# Learned estimates of DFT results for real and hypothetical materials (not calculations)

[ML-DFT (r2SCAN)] tetragonal manganese orthogermanate (Mn2GeO4) (space group I-42d, no. 122), (110) facet: ionization potential = 5.83 eV
[ML-DFT (r2SCAN)] trigonal IrKSeS (space group P-3m1, no. 164), (0001) facet: ionization potential = 1.31 eV
[ML-r2SCAN+rVV10] monoclinic TeCl (space group C2/m, no. 12), (20-1) facet: ionization potential = 6.40 eV
[ML-r2SCAN+U] monoclinic V2ZnCs2O7 (space group C2/c, no. 15), (010) facet: ionization potential = 5.19 eV
[ML-DFT (r2SCAN)] Ga2GeS (space group I-42d), (110) surface: ionization potential = 5.20 eV
[ML-r2SCAN+U+rVV10] Tl2Ni(SeO3)2 (space group C2/m), (110) surface: ionization potential = 5.41 eV
[ML-r2SCAN+rVV10] tetragonal InMnCuSe3 (space group P-4, no. 81), (102) facet: ionization potential = 5.35 eV
[ML-DFT (r2SCAN)] monoclinic Pb3Ca9O2 (space group P21/c, no. 14), (110) facet: ionization potential = 2.31 eV
[ML-DFT (r2SCAN)] NaCsF2 (space group R-3m), (10-14) surface: ionization potential = 5.92 eV
[ML-r2SCAN+D4] trigonal Cu3TmI6 (space group P-31m, no. 162), (10-12) facet (remark: 4f levels left out): ionization potential = 5.40 eV
[ML-r2SCAN+rVV10] Fr2TmLuSi4O12 (space group P21), (100) surface (remark: 4f levels left out): ionization potential = 5.14 eV
[ML-DFT (r2SCAN)] orthorhombic BaGeN2 (space group Fddd, no. 70), (101) facet: ionization potential = 2.81 eV
[ML-DFT (r2SCAN)] PbZnAs4 (space group P21/c), (11-3) surface: ionization potential = 4.62 eV
[ML-r2SCAN+rVV10] triclinic C16H11CdIN2O (space group P-1, no. 2), (100) facet: ionization potential = 5.52 eV
[ML-DFT (r2SCAN)] tetragonal SnHgRb2O4 (space group I-42m, no. 121), (110) facet: ionization potential = 4.01 eV
[ML-DFT (r2SCAN)] orthorhombic Bi2PdRb2 (space group Cmcm, no. 63), (010) facet: ionization potential = 2.57 eV
[ML-DFT (r2SCAN)] HfNbO3 (space group R-3), (0001) surface: ionization potential = 3.87 eV
[ML-DFT (r2SCAN)] orthorhombic LaPbRbF6 (space group Imm2, no. 44), (152) facet: ionization potential = 7.02 eV
[ML-DFT (r2SCAN)] tetragonal SrBeO4H4 (space group I41/acd, no. 142), (112) facet: ionization potential = 5.65 eV
[ML-r2SCAN+rVV10] rhombohedral AuCsSe (space group R-3, no. 148), (11-20) facet: ionization potential = 4.03 eV
[ML-DFT (r2SCAN)] RbCs2NbS4 (space group Ama2), (010) surface: ionization potential = 4.47 eV
[ML-DFT (r2SCAN)] Y3AsS3 (space group I4132), (100) surface: ionization potential = 4.78 eV
[ML-DFT (r2SCAN)] Y2Hf4Th3ZnO18 (space group P21/c), (011) surface: ionization potential = 6.20 eV
[ML-DFT (r2SCAN)] rhombohedral Sn15GeS32 (space group R-3m, no. 166), (10-10) facet: ionization potential = 6.07 eV
[ML-DFT (r2SCAN)] tetragonal indium vanadate (InVO4) (space group I-4, no. 82), (210) facet: ionization potential = 8.05 eV
[ML-r2SCAN+rVV10] orthorhombic GaBF4 (space group Pnma, no. 62), (100) facet: ionization potential = 7.74 eV
[ML-DFT (r2SCAN)] NaCa2Cl5 (space group Cmcm), (112) surface: ionization potential = 7.35 eV
[ML-DFT (r2SCAN)] orthorhombic Lu2CaO4 (space group Cmce, no. 64), (100) facet: ionization potential = 5.34 eV
[ML-DFT (r2SCAN)] orthorhombic HgLiNaCl4 (space group Imma, no. 74), (101) facet: ionization potential = 6.95 eV
[ML-r2SCAN+rVV10] tetragonal CdAs4 (space group P41212, no. 92), (103) facet: ionization potential = 4.93 eV
[ML-r2SCAN+rVV10] monoclinic HfNa2SeS2 (space group P21/m, no. 11), (001) facet: ionization potential = 3.91 eV
[ML-DFT (r2SCAN)] Be3GaN3 (space group P63/m), (11-20) surface: ionization potential = 5.40 eV